Rough figures, taken from calculations and perturbed at random.

Within the approximate DFT-r2SCAN approximation, the migration barrier (in all three dimensions) for diffusion of interstitial aluminum in bixbyite Y2O3 (Ia-3, q = +1) takes the value 0.99 eV.
The approximate DFT-r2SCAN functional places the migration barrier (in all three dimensions) for diffusion of interstitial helium in zinc-blende CdTe (F-43m, q = 0) at 0.34 eV.
Estimated migration barrier (in all three dimensions) for V_{Ti}-mediated Zr_{Ti} diffusion in C54 TiSi2 (Fddd) (approximate DFT-r2SCAN): 3.82 eV.
The migration barrier (in all three dimensions) obtained with approximate DFT-HSE06 for V_{Zn}-mediated Al_{Zn} diffusion in zinc-blende ZnS (F-43m, q = -1) is about 1.03 eV.
This section concerns diffusion of interstitial cobalt in rock-salt MgO (Fm-3m, q = +1, unpaired electrons: 2), whose migration barrier (in all three dimensions) in approximate DFT-HSE06 is about 0.0 eV.
The approximate DFT-HSE06 number for the migration barrier (in all three dimensions) of V_{F}-mediated O_{F} diffusion in fluorite-type CaF2 (Fm-3m, q = 0) is 1.4 eV.
At the approximate DFT-r2SCAN level, the migration barrier (in all three dimensions) for Ni migration by the interstitial mechanism in ZnSe (F-43m, zinc-blende, charge 0) is 0.5 eV.
For the migration barrier (in all three dimensions) of diffusion of interstitial vanadium in zinc-blende BAs (F-43m, q = 0, unpaired electrons: 1) (remark: If the spin changes on the way, to 3 unpaired electrons, the barrier in r2SCAN could be as low as 2.75 eV; If the spin changes on the way, to 3 unpaired electrons, the barrier in HSE06 could be as low as 2.60 eV), approximate DFT-r2SCAN yields about 2.62 eV.
This section concerns V_{P}-mediated Se_{P} diffusion in zinc-blende InP (F-43m, q = 0), whose migration barrier (in all three dimensions) in approximate DFT-HSE06 is 2.33 eV.
Next is V_{Ge}-mediated Hf_{Ge} diffusion in rutile GeO2 (P42/mnm, q = -4), where approximate DFT-HSE06 puts the migration barrier (along [1 1 0]) at about 3.06 eV.
The migration barrier (along [0 0 1]) that approximate DFT-HSE06 assigns to diffusion of interstitial tin in zircon-type HfSiO4 (I41/amd, q = +4) is 1.3 eV.
When diffusion of interstitial tantalum in rutile SnO2 (P42/mnm, q = +3) (remark: At the lowest form or the saddle a carrier is only weakly bound, and spreads over much of the supercell) is treated with approximate DFT-r2SCAN, the migration barrier (within the (0 0 1) plane) is 1.48 eV.
System: diffusion of interstitial helium in wurtzite ZnO (P63mc, q = 0); functional: approximate DFT-HSE06; migration barrier (along [0 0 1]): about 0.5 eV.
Here the migration barrier (at least along [1 -1 0]) for diffusion of interstitial platinum in ordered zinc-blende In0.5Ga0.5As (P-4m2, q = +1, unpaired electrons: 1) (remark: The search reached its limit of time before it had tried every likely hop, so a lower path is likelier than usual) is given by approximate DFT-r2SCAN as 0.68 eV.
In approximate DFT-r2SCAN, the migration barrier (in all three dimensions) associated with S migration by the interstitial mechanism in Y3Al5O12 (Ia-3d, garnet, charge +2) is 1.27 eV.
Evaluating the migration barrier (within the (0 0 1) plane) for V_{C}-mediated N_{C} diffusion in 4H-SiC (P63mc, q = -1) with approximate DFT-r2SCAN gives about 4.05 eV.
